# Predictions of a model fitted to DFT for possibly hypothetical materials (not first-principles results)

ML-HSE06 + SOC predicts that the junction between In0.125Al0.375Ga0.5N and AlxGa1−xN (x = 0.5625) on a (0001) Al0.375Ga0.625N substrate has a predicted second layer's gap of 4.42 eV.
ML-HSE06 + SOC gives the junction between InxAl1−xP (x = 0.5) and GaAs1−xPx (x = 0.25) on a (001) GaAs substrate a predicted second layer's gap of 1.51 eV.
ML-HSE06 + SOC predicts that In0.8125Ga0.1875As0.6875P0.3125/In0.4375Al0.5625As0.1875Sb0.8125 on In0.875Al0.125As(001) has a predicted second layer's gap of 1.06 eV.
ML-HSE06 + SOC gives the junction between In0.4375Ga0.5625As0.6875P0.3125 and GaAs1−xSbx (x = 0.375) on a (001) InP substrate a predicted second layer's gap of 0.640 eV.
ML-HSE06 + SOC predicts that the junction between InxAl1−xAs (x = 0.4375) and CdSe1−xTex (x = 0.1875) on a (001) Zn0.625Cd0.375Se substrate has a predicted second layer's gap of 1.09 eV.
ML-HSE06 + SOC predicts that the junction between HgSe and GaSb on a (001) GaSb substrate has a predicted second layer's gap of 0.575 eV.
ML-HSE06 + SOC predicts that GaAs0.8125P0.1875/In0.25Ga0.75As0.3125P0.6875 on Si0.5Ge0.5(110) has a predicted second layer's gap of 1.70 eV.
ML-HSE06 + SOC predicts that the junction between Zn0.6875Mg0.3125S0.1875Se0.8125 and In0.3125Al0.5Ga0.1875As0.625P0.375 on a (001) GaSb substrate has a predicted second layer's gap of 1.09 eV.
ML-HSE06 + SOC gives the junction between Hg0.5625Cd0.4375S0.375Te0.625 and In0.625Al0.125Ga0.25As on a (110) GaSb substrate a predicted second layer's gap of 0.338 eV.
ML-HSE06 + SOC predicts that the junction between Si and Si1−xGex (x = 0.40625) on a (001) Si0.25Ge0.75 substrate has a predicted second layer's gap of 0.77 eV.
ML-HSE06 + SOC gives the junction between InxGa1−xAs (x = 0.9375) and InAs1−xPx (x = 0.6875) on a (110) In0.875Al0.125As substrate a predicted second layer's gap of 0.84 eV.
ML-HSE06 + SOC gives the junction between In0.3125Al0.6875As0.3125P0.6875 and Al0.9375Ga0.0625As0.8125P0.1875 on a (001) InP substrate a predicted second layer's gap of 1.57 eV.
ML-HSE06 + SOC gives the junction between GaAs1−xPx (x = 0.1875) and AlxGa1−xP (x = 0.125) on a (001) GaP substrate a predicted second layer's gap of 2.24 eV.
ML-HSE06 + SOC predicts that Si0.0625Ge0.875Sn0.0625/Si on Ge(001) has a predicted second layer's gap of 0.475 eV.
ML-HSE06 + SOC gives ZnS0.5625Se0.125Te0.3125/In0.6875Al0.125Ga0.1875As on AlAs0.625P0.375(001) a predicted second layer's gap of 0.76 eV.
ML-HSE06 + SOC predicts that the junction between Hg0.25Cd0.6875Mg0.0625Te and CdTe on a (001) CdTe substrate has a predicted second layer's gap of 1.27 eV.
ML-HSE06 + SOC predicts that In0.0625Ga0.9375As/In0.125Ga0.875As on InP(001) has a predicted second layer's gap of 0.621 eV.
ML-HSE06 + SOC predicts that Hg0.5Mg0.5Te/Hg0.375Cd0.625Se0.5625Te0.4375 on CdTe(001) has a predicted second layer's gap of 0.365 eV.
ML-HSE06 + SOC predicts that the junction between Si1−xGex (x = 0.5625) and Si1−xSnx (x = 0.03125) on a (001) Ge substrate has a predicted second layer's gap of 0.491 eV.
ML-HSE06 + SOC gives InAs0.375P0.625/AlSb on InAs(110) a predicted second layer's gap of 1.33 eV.
ML-HSE06 + SOC predicts that In0.6875Al0.3125As/AlAs on InP(001) has a predicted second layer's gap of 1.66 eV.
ML-HSE06 + SOC gives the junction between InxGa1−xAs (x = 0.0625) and GaAs on a (001) GaAs substrate a predicted second layer's gap of 1.30 eV.
ML-HSE06 + SOC gives the junction between InxGa1−xAs (x = 0.625) and In0.3125Al0.5625Ga0.125As0.3125P0.6875 on a (001) InP substrate a predicted second layer's gap of 1.65 eV.
ML-HSE06 + SOC gives the junction between In0.0625Al0.9375As0.0625P0.9375 and GaAs1−xPx (x = 0.0625) on a (001) GaAs0.8125Sb0.1875 substrate a predicted second layer's gap of 1.11 eV.